crystal & space group & case & method & remark & result \\
\hline
P-3m1 Sc2C(0001) on R-3m CuInO2(01-12) & - & - & ML-r2SCAN+rVV10 with HSE06 band edges & this method failed a lab check & electron Schottky barrier 0.04 eV \\
LuGaO3 & #46 & - & ML-r2SCANh & without LO-TO splitting & top zone-centre optical mode 742 cm^-1 \\
Si0.76Y0.24OxNy glass (N/(N+O) = 0.08) & - & - & an ML model of a learned potential & - & density 3.00 g/cm3 \\
Zr0.63Y0.37OxNy glass (N/(N+O) = 0.18) & - & - & ML-r2SCAN meta-GGA & a learned potential made the glass & dielectric constant κ (static) 23.5 \\
Zn0.4375Cd0.5625Se/In0.125Al0.1875Ga0.6875As0.5625Sb0.4375 interface grown on InP(001) & - & - & ML-HSE06 + spin-orbit coupling & this method failed a lab check & ΔE_c (In0.125Al0.1875Ga0.6875As0.5625Sb0.4375 relative to Zn0.4375Cd0.5625Se) 0.38 eV \\
BaAgBiS3 & #11 & - & ML-HSE06 hybrid DFT & - & electronic contribution to the dielectric constant 7.04 \\
Ga4Se3O & #11 & temperature: 300 & ML-r2SCAN+rVV10 & - & κ_L (avg., isotopically pure, 300 K, r2SCAN-BTE) 9.2 W/m-K \\
PbTe(100)/Ag3AsS3(11-20) stack & - & - & ML-r2SCAN+rVV10 & this method failed a lab check & W_sep 0.53 J m⁻² \\
ZnF2 (zinc(II) fluoride) & #136 & interstitial H, growth conditions most conducive to defect formation & ML-r2SCAN with HSE06 band edges & further charges may be stable & defect formation enthalpy with the Fermi energy at midgap 0.62 eV \\
AgSn8Sb3 (0001) surface & #147 & - & ML-r2SCAN+rVV10 & - & vacuum work function 4.31 eV \\
amorphous Al2O3 with a NbCr overlayer & - & - & ML-r2SCAN meta-GGA & a learned potential made the glass; this method failed a lab check & effective work function (EWF) 3.85 eV \\
Mg10Ag4Ir9Pd & #156 & - & ML-r2SCAN meta-GGA & - & shear modulus μ 63 GPa \\
NdTeP9PdO22 & #2 & - & ML-r2SCAN meta-GGA & - & electronic contribution to the dielectric constant 2.85 \\
CaZn3Se4 (210) surface & #215 & - & ML-r2SCAN+rVV10 & - & γ_surf 0.60 J m⁻² \\
Ag3ZnF8 & #8 & substitutional La on the F site, growth conditions most conducive to defect formation & ML-r2SCAN with HSE06 band edges & further charges may be stable & defect formation enthalpy with the Fermi energy at midgap 3.61 eV \\
SrAu3Cu7 & #167 & - & ML-r2SCAN meta-GGA & without LO-TO splitting & top zone-centre optical mode 240 cm^-1 \\